Surrogate-model predictions

crystal  theory  remark  result
PrPt₂ (100)/Zr (0001) junction  ML-estimated r2SCAN+rVV10  -  interface separation energy 3.8 J/m²
Hf₃AlN (010)/In (101) junction  ML-estimated r2SCAN+rVV10  -  interface separation energy 3 J/m²
cubic ZnS (111)A/Nd₂O₂S (0001) junction  ML-estimated r2SCAN+rVV10  -  interface separation energy 1.1 J/m²
Li₂SiO₃ (100)–Pd (111) interface  ML-estimated r2SCAN+rVV10  this method failed a lab check: a work of adhesion's change between two substrates  work of interfacial separation per unit area 0.6 J/m²
I-42d CuAlSe2(101) on F-43m ZnTe(110)  ML-estimated r2SCAN+rVV10  -  interface separation energy 0.5 J/m²
ZrSiO₄ (101)–Al₃Sc (111) interface  ML-estimated r2SCAN+rVV10  this method failed a lab check: a work of adhesion's change between two substrates  work of interfacial separation per unit area 1.3 J/m²
Os (101̄1)/TaB₂ (101̄1) junction  ML-estimated r2SCAN+rVV10  -  interface separation energy 4.6 J/m²
R-3m Pt2Te3(0001) on Fm-3m CeO2(111)  ML-estimated r2SCAN+rVV10  this method failed a lab check: work of separation  interface separation energy 0.5 J/m²
V₃Sb (111)/SrUO₄ (011̄2) junction  ML-estimated r2SCAN+rVV10  this method failed a lab check: work of separation  interface separation energy 3.2 J/m²
P-31m Ta2N(0001) on R-3m MgB9N(0001)  ML-estimated r2SCAN+rVV10  this method failed a lab check: work of separation  interface separation energy 4.3 J/m²
ZrTe₃ (001)/MgAg (110) junction  ML-estimated r2SCAN+rVV10  -  interface separation energy 0.9 J/m²
Ti₃B₄ (001)/RbDyO₂ (101̄1) junction  ML-estimated r2SCAN+rVV10  this method failed a lab check: work of separation  interface separation energy 1.2 J/m²
Pnma La2TiO5(001) on P21/m Bi2In4S9(001)  ML-estimated r2SCAN+rVV10  -  interface separation energy 1.4 J/m²
Ag (111)/NiSi (011) junction  ML-estimated r2SCAN+rVV10  -  interface separation energy 2.2 J/m²
P4/nmm TaMoN(001) on Fm-3m Pd(110)  ML-estimated r2SCAN+rVV10  -  interface separation energy 2.7 J/m²
Fd-3m LuRh2(100) on Pm-3m TiIr3(110)  ML-estimated r2SCAN+rVV10  -  interface separation energy 4.6 J/m²
SnS (100)/MgO (100) junction  ML-estimated r2SCAN+rVV10  -  interface separation energy 0.4 J/m²
Pm-3m CsPbBr3(100) on P4/nmm NdOBr(001)  ML-estimated r2SCAN+rVV10  -  interface separation energy 0.3 J/m²
Cu₂GeTe₃ (010)/Hf (101̄1) junction  ML-estimated r2SCAN+rVV10  -  interface separation energy 2.5 J/m²
fcc Co (111)/NiTe₂ (0001) junction  ML-estimated r2SCAN+rVV10  -  interface separation energy 2.1 J/m²
Nb₃Al₂C (110)/PbS (110) junction  ML-estimated r2SCAN+rVV10  this method failed a lab check: work of separation  interface separation energy 1.9 J/m²
LiTl (100)/SrPd₂ (100) junction  ML-estimated r2SCAN+rVV10  -  interface separation energy 1.8 J/m²
AlInAs₂ (001) [zincblende (100)]/LaP (100) junction  ML-estimated r2SCAN+rVV10  -  interface separation energy 1.1 J/m²
TaB₂ (0001)/HfMo₂ (100) junction  ML-estimated r2SCAN+rVV10  -  interface separation energy 5.4 J/m²